Output of a DFT surrogate for real and hypothetical materials:

With ML-r2SCAN+rVV10, we obtain for bilayer TaRhSb4 (remark: this method failed a lab check) a work of separation of 0.446 J/m². Calculations on amorphous Hf60In40 oxide with ML-r2SCAN+rVV10 (remark: a learned potential made the glass) yield a density of 8.47 g/cm³. With ML-r2SCAN+rVV10 with HSE06 band edges, we obtain for monolayer MoSSe (Se side down) on VN(100) (remark: this method failed a lab check) an electron barrier of 0.45 eV. Calculations on LaPO4 in P213 with ML-r2SCAN yield an electronic permittivity of 3.13. With ML-r2SCAN+rVV10, we obtain for Fddd TiSi2(001) on Cm B4C(010) (remark: this method failed a lab check) a work of separation of 3.66 J/m². With ML-r2SCAN+rVV10, we obtain for rhombohedral LaAlO3(11-20) on monoclinic Ta2Se3(10-1) (remark: this method failed a lab check) a work of separation of 0.63 J/m². Calculations on the (10-10) surface of Ti5Zn8Mo21 in P31m with ML-r2SCAN yield a work function of 4.22 eV. Calculations on Y14N9S5 in R-3m with ML-r2SCAN yield a formation energy of -2.10 eV/atom.